| Formula | Space group | Theory | Result |
|---|---|---|---|
| B3 O12 Rb1 Ti2 Tl4 | P2_1 | ML-hybrid DFT (HSE06) | estimated E_gap 3.44 eV |
| Ag4 Ba7 Pt1 (100) | Cm | ML-DFT (r2SCAN) | vacuum work function 2.46 eV |